| Crystal | Space group | System | Theory | Remark | Result |
|---|---|---|---|---|---|
| Ga3GeIr4Sr2 | No. 115 | - | ML-r2SCAN | - | bulk modulus B_0 126 GPa |
| Ta(110) on top of LiGaO2(010) | - | - | ML-r2SCAN+rVV10 | this method failed a lab check | ideal work of separation (W_sep) 2.51 J m⁻² |
| Ti2V3Pd4Au3 | P63mc | - | ML-r2SCAN | - | estimated E_gap 0.00 eV |
| bcc copper | - | Co as a dilute alloying solute | ML-r2SCAN | - | E_sol relative to the pure solute element 0.57 eV |
| Mo(110) on top of NaCl(110) | - | - | ML-r2SCAN+rVV10 with HSE06 band edges | - | n-type Schottky barrier 1.84 eV |
| amorphous SiO2/HfO2 stack with an oxide layer whose cations are 75% gallium and 25% zirconium | - | - | ML-r2SCAN | a learned potential made the glass; this method failed a lab check; the HfO2 is largely crystalline | ΔV_th 0.078 V |
| interface between crystalline HfNbN2 and a-ZrO2 | - | - | ML-r2SCAN | a learned potential made the glass | unrelaxed work of adhesion 1.81 J m⁻² |
| Y0.5Si0.5O1.065N0.457 glass | - | - | ML-HSE06 | a learned potential made the glass | estimated band gap E_g including band-tail states 4.37 eV |